Approximate values: calculated results with some random noise added.

The value we adopt for the approximate DFT-r2SCAN complex binding energy ((Si_La–O_i)′ formed from Si_La^{•} + O_i′′, energy cost of separating the pair) of a Si–O defect pair (Si_La–O_i) in hexagonal La2O3 is about 0.89 eV.
Approximate DFT-HSE06 predicts the complex binding energy (Fermi level at the conduction band minimum, energy cost of separating the pair) for a Nb–vacancy defect pair (Nb_Zr–Va_O) in monoclinic ZrO2 (P2_1/c, no. 14) to be 0.3 eV.
The complex binding energy (Fermi level at the conduction band minimum, energy cost of separating the pair) obtained with approximate DFT-HSE06 for Al on Si's site next to Ge on Si's site in diamond cubic Si (Fd-3m) is about 0.84 eV.
The predicted complex binding energy ((C_O–Va_O)′′ formed from C_O′′ + Va_O^{×}, energy cost of separating the pair) for C on O's site next to a vacancy of O in monoclinic ZrO2 (P21/c), using approximate DFT-r2SCAN, is about 0.03 eV.
Note on As on Ge's site next to N on Ge's site in diamond-cubic Ge (Fd-3m): complex binding energy (Fermi level in the middle of the gap, energy cost of separating the pair) with approximate DFT-HSE06 is 1.40 eV.
Result for a La–vacancy defect pair (La_Hf–Va_O) in baddeleyite-type HfO2, approximate PBE0 level, complex binding energy ((La_Hf–Va_O)′ formed from La_Hf′ + Va_O^{×}, energy cost of separating the pair): 0.35 eV.
With approximate DFT-HSE06, the complex binding energy ((Sc_Hf–H_i)^{×} formed from Sc_Hf′ + H_i^{•}, energy cost of separating the pair) for a Sc–H defect pair (Sc_Hf–H_i) in monoclinic HfO2 is about 0.67 eV.
With the approximate DFT-r2SCAN functional, the complex binding energy ((C_O–N_O)^{•••••••} formed from C_O^{••••••} + N_O^{•}, energy cost of separating the pair) for a C–N defect pair (C_O–N_O) in m-HfO2 (remark: C_O–N_O(+7) may not be converged; the host may rearrange around C_O(+6); C_O(+6) may not be converged; a level of C_O–N_O may be missing) works out to 0.2 eV.
Note on a B–N defect pair (B_Al–N_i) in wurtzite AlN (P6_3mc, no. 186): complex binding energy ((B_Al–N_i)^{•••} formed from B_Al^{•} + N_i^{••}, energy cost of separating the pair) with approximate DFT-HSE06 is 1.86 eV.
Our approximate DFT-HSE06 estimate of the complex binding energy (Fermi level in the middle of the gap, energy cost of separating the pair) for a Ga–Sc defect pair (Ga_Hf–Sc_Hf) in ordered Hf0.5Zr0.5O2 (Pc, no. 7, an ordered alloy) is about 0.1 eV.
Estimated complex binding energy (Fermi level at the valence band maximum, energy cost of separating the pair) for Ga on As's site next to Zn on Ga's site in zinc-blende GaAs (F-43m) (approximate DFT-HSE06): about 0.59 eV.
For the complex binding energy ((Li_Ga–N_O)^{•••••} formed from Li_Ga^{•} + N_O^{••••}, energy cost of separating the pair) of a Li–N defect pair (Li_Ga–N_O) in β-Ga2O3 (C2/m, no. 12) (remark: Li_Ga–N_O(+5) has rearranged away from the named sites; the host may rearrange around Li_Ga–N_O(+5); Li_Ga–N_O(+5) may not be converged), approximate DFT-HSE06 yields about 3.8 eV.
